# Properties predicted by machine learning for materials that may not exist

Q: What does ML-r²SCAN give for CaZnHf2As4 in I-4?
A: The max. coupling kt² is 0.6 %.

Q: What does ML-r2SCAN+rVV10 and r2SCAN give for ZrSeSOF₁₀ in P1, triclinic?
A: The max. coupling kt² is 6.9 %.

Task: estimate the ML-r²SCAN result for Fr₂CdSiSeS₃ in Cm, monoclinic.
Answer: max. coupling kt² 0.8 %

Q: What does ML-r²SCAN give for VGa₆Cu₂Au₃O₁₂ in R3, rhombohedral?
A: The max. coupling kt² is 0.2 %.